A fitted model's guesses for possibly hypothetical materials

Formula & Space group & Theory & Remark & Highest optical phonon frequency at Γ [cm-1] \\
\hline
CeH2CSb2O6 & R-3 & ML-r2SCAN+U & without LO-TO splitting & 3428 \\
YGaS₂BrCl & Fmm2 & ML-r2SCAN+rVV10 & without LO-TO splitting & 399 \\
Ba₂SbInO₆ & P6₃/mmc & ML-DFT-r2SCAN & without LO-TO splitting & 774 \\
Cs₁₁BaYZr₅As₁₂ & P1 & ML-DFT-r2SCAN & without LO-TO splitting & 289 \\